Estimates, from a fitted model

# ML-estimated highest optical phonon frequency [meV]; ML-estimated volume per atom [Å³ per atom]; ML-estimated bulk modulus K [GPa]; ML-estimated elastic modulus E [gigapascals]
YbP3 (Pm-3m) = 51.7 18.30 80 108
CuLi6O4 = 85.2 8.83 80 140